Machine-learning estimates, not calculations

{"compound": "hexagonal WN(10-12) deposited on rutile IrO2(110)", "method": "ML-estimated r2SCAN+rVV10", "work of separation [J/m2]": 4}
{"compound": "P-6m2 NbN(10-12) on Fm-3m LaTe(100)", "method": "ML-estimated r2SCAN+rVV10", "work of separation [J/m2]": 2.4}
{"compound": "fcc Al(100) deposited on monoclinic In2Ge2O7(111)", "method": "ML-estimated r2SCAN+rVV10", "remark": "this method failed a lab check: work of separation", "work of separation [J/m2]": 2.3}
{"compound": "orthorhombic V2B3(010) deposited on cubic RuGe(100)", "method": "ML-estimated r2SCAN+rVV10", "remark": "this method failed a lab check: work of separation", "work of separation [J/m2]": 4.1}
{"compound": "bcc Mo(110) deposited on tetragonal CdAs2(110)", "method": "ML-estimated r2SCAN+rVV10", "remark": "this method failed a lab check: work of separation", "work of separation [J/m2]": 2.7}
{"compound": "cubic ThN(100) deposited on orthorhombic IrGe(001)", "method": "ML-estimated r2SCAN+rVV10", "work of separation [J/m2]": 2.7}
{"compound": "orthorhombic RuB2(001) deposited on palmierite-type Ba3P2O8(0001)", "method": "ML-estimated r2SCAN+rVV10", "remark": "this method failed a lab check: work of separation", "work of separation [J/m2]": 1.4}
{"compound": "cubic FeRh(100) deposited on tetragonal K2HgO2(001)", "method": "ML-estimated r2SCAN+rVV10", "remark": "this method failed a lab check: work of separation", "work of separation [J/m2]": 0.5}
{"compound": "TiSi2(111) (Fddd) deposited on hexagonal LaCu2(10-10)", "method": "ML-estimated r2SCAN+rVV10", "work of separation [J/m2]": 2.7}
{"compound": "D0a TaNi3(010) deposited on tetragonal Ni3P(100)", "method": "ML-estimated r2SCAN+rVV10", "work of separation [J/m2]": 4.9}
{"compound": "Pb(111) in contact with CaTiO3(100) (orthorhombic perovskite type)", "method": "ML-estimated r2SCAN+rVV10", "remark": "this method failed a lab check: a work of adhesion's change between two substrates", "work of separation [J/m2]": 0.4}
{"compound": "tetragonal RbAlF4(100) deposited on trigonal MgAl2C2(10-11)", "method": "ML-estimated r2SCAN+rVV10", "work of separation [J/m2]": 0.7}
{"compound": "orthorhombic BaPd(010) deposited on orthorhombic LaAsTe(101)", "method": "ML-estimated r2SCAN+rVV10", "remark": "this method failed a lab check: work of separation", "work of separation [J/m2]": 0.8}
{"compound": "P63/mcm Y5Si3(10-10) on I41md TaP(001)", "method": "ML-estimated r2SCAN+rVV10", "work of separation [J/m2]": 3.5}
{"compound": "Pm-3m PbTiO3(110) on Cmcm DyCl3(010)", "method": "ML-estimated r2SCAN+rVV10", "work of separation [J/m2]": 0.4}
{"compound": "P63/mcm Sc5Si3(0001) on I4122 CdAs2(100)", "method": "ML-estimated r2SCAN+rVV10", "remark": "this method failed a lab check: work of separation", "work of separation [J/m2]": 2.3}
{"compound": "orthorhombic Bi2SiO5(100) deposited on orthorhombic Ca2SiO4(010)", "method": "ML-estimated r2SCAN+rVV10", "work of separation [J/m2]": 1.7}
{"compound": "I4/mcm CoSn2(100) on R-3 CaSnO3(01-12)", "method": "ML-estimated r2SCAN+rVV10", "remark": "this method failed a lab check: work of separation", "work of separation [J/m2]": 1.1}
{"compound": "scheelite-type ZrGeO4(112) deposited on monoclinic Sc2Si2O7(110)", "method": "ML-estimated r2SCAN+rVV10", "work of separation [J/m2]": 1.5}
{"compound": "cubic FeCo(110) deposited on rhombohedral RbPrSe2(10-14)", "method": "ML-estimated r2SCAN+rVV10", "remark": "this method failed a lab check: work of separation", "work of separation [J/m2]": 1.4}
{"compound": "Fm-3m Pd(111) on P4132 Nb3Al2C(100)", "method": "ML-estimated r2SCAN+rVV10", "work of separation [J/m2]": 4.5}
{"compound": "P4/mmm K2PdCl4(001) on Pca21 ZrO2(100)", "method": "ML-estimated r2SCAN+rVV10", "work of separation [J/m2]": 0.3}
{"compound": "tetragonal TiAl3(001) deposited on CsCl-type LiTl(110)", "method": "ML-estimated r2SCAN+rVV10", "work of separation [J/m2]": 2}
{"compound": "fcc Al(100) deposited on tetragonal MgSiAs2(110)", "method": "ML-estimated r2SCAN+rVV10", "remark": "this method failed a lab check: work of separation", "work of separation [J/m2]": 1.1}
{"compound": "trigonal PtSe2(0001) deposited on orthorhombic BaPdS2(110)", "method": "ML-estimated r2SCAN+rVV10", "remark": "this method failed a lab check: work of separation", "work of separation [J/m2]": 0.4}
{"compound": "tetragonal MoSi2(001) deposited on monoclinic HgCdO2(11-1)", "method": "ML-estimated r2SCAN+rVV10", "remark": "this method failed a lab check: work of separation", "work of separation [J/m2]": 2.3}
{"compound": "rock-salt InTe(100) deposited on hexagonal NbSe2(0001)", "method": "ML-estimated r2SCAN+rVV10", "work of separation [J/m2]": 0.5}
{"compound": "hexagonal Hf(0001) deposited on cubic MgAg(100)", "method": "ML-estimated r2SCAN+rVV10", "work of separation [J/m2]": 2.7}
{"compound": "tetragonal InGaAs2(112) [zincblende (110)] deposited on cubic SrCl2(110)", "method": "ML-estimated r2SCAN+rVV10", "work of separation [J/m2]": 0.3}
{"compound": "hexagonal Al5C3N(0001) deposited on cubic PbSe(111)", "method": "ML-estimated r2SCAN+rVV10", "work of separation [J/m2]": 0.4}
{"compound": "tetragonal MoO2(101) deposited on monoclinic TaSb2(20-1)", "method": "ML-estimated r2SCAN+rVV10", "work of separation [J/m2]": 1.2}
{"compound": "P-6m2 ZrTe(10-11) on R-3m B6P(10-11)", "method": "ML-estimated r2SCAN+rVV10", "remark": "this method failed a lab check: work of separation", "work of separation [J/m2]": 3.1}